Estimates for ideal, clean interfaces

ML-r2SCAN+rVV10 run on Imma Zn2SnO4(010) [spinel (110)] on Pnma BaCeO3(001) finished: ideal work of separation = 1.84 J/m²
ML-r2SCAN+rVV10 run on tetragonal SnO2 (100) on orthorhombic Si2N2O (110) finished: ideal work of separation = 2.09 J/m²
ML-r2SCAN+rVV10 run on P21/c SrNb2O6(101) on F-43m BAs(111)B finished: ideal work of separation = 0.86 J/m²
ML-r2SCAN+rVV10 run on orthorhombic Mo2C (101) on hexagonal CaAgP (10-10) (remark: this method failed a lab check: work of separation) finished: ideal work of separation = 2.93 J/m²
ML-r2SCAN+rVV10 run on P6/mmm TaB2(0001) on R-3c Ga2O3(01-12) (remark: this method failed a lab check: work of separation) finished: ideal work of separation = 3.29 J/m²
ML-r2SCAN+rVV10 run on hexagonal NiSb (10-10) on CsCl-type ThTe (100) finished: ideal work of separation = 3.05 J/m²
ML-r2SCAN+rVV10 run on hexagonal CdS (10-10) on tetragonal LaOF (101) finished: ideal work of separation = 0.9 J/m²
ML-r2SCAN+rVV10 run on cubic Ti2C (110) on hexagonal Cd (10-10) finished: ideal work of separation = 3.35 J/m²
ML-r2SCAN+rVV10 run on hexagonal Mo2GaC (0001) on hexagonal TaS2 (0001) finished: ideal work of separation = 2.68 J/m²
ML-r2SCAN+rVV10 run on P6222 NbSi2(10-10) on Fm-3m Pt(111) finished: ideal work of separation = 4.54 J/m²
ML-r2SCAN+rVV10 run on P42/mnm MoO2(001) on I4/mcm Ta2Ni(101) finished: ideal work of separation = 3.99 J/m²
ML-r2SCAN+rVV10 run on P4/mmm FePt(100) on P63mc CdSe(11-20) (remark: this method failed a lab check: work of separation) finished: ideal work of separation = 1.21 J/m²
ML-r2SCAN+rVV10 run on tetragonal BaTiO3 (100) on SiO2 (100) (P4_12_12) finished: ideal work of separation = 2.79 J/m²
ML-r2SCAN+rVV10 run on WC-type MoP (10-11) on C40 NbGe2 (0001) finished: ideal work of separation = 3.8 J/m²
ML-r2SCAN+rVV10 run on Fm-3m SnTe(111) on F-43m GaAs(111)B finished: ideal work of separation = 0.87 J/m²
ML-r2SCAN+rVV10 run on Pnnm CuSe2(010) on Ama2 Sr2SnS4(100) (remark: this method failed a lab check: work of separation) finished: ideal work of separation = 0.35 J/m²
ML-r2SCAN+rVV10 run on tetragonal MnO2 (100) on tetragonal RbN3 (001) finished: ideal work of separation = 0.71 J/m²
ML-r2SCAN+rVV10 run on Fm-3m Pb(100) on Immm RbO(011) (remark: this method failed a lab check: work of separation) finished: ideal work of separation = 0.37 J/m²
ML-r2SCAN+rVV10 run on rutile IrO2 (101) on L12 VIr3 (111) finished: ideal work of separation = 3.81 J/m²
ML-r2SCAN+rVV10 run on cubic Li2Te (111) on hexagonal LiO (10-10) finished: ideal work of separation = 0.52 J/m²
ML-r2SCAN+rVV10 run on hexagonal GaS (0001) on chalcopyrite MgGeAs2 (100) finished: ideal work of separation = 0.26 J/m²
ML-r2SCAN+rVV10 run on rock-salt ThP (100) on hexagonal Zn (0001) finished: ideal work of separation = 1.37 J/m²
ML-r2SCAN+rVV10 run on Fd-3m NdPt2(100) on I4/mmm Gd2BiO2(001) finished: ideal work of separation = 3.22 J/m²
ML-r2SCAN+rVV10 run on tetragonal ThOS (001) on cubic Na2Se (111) finished: ideal work of separation = 0.29 J/m²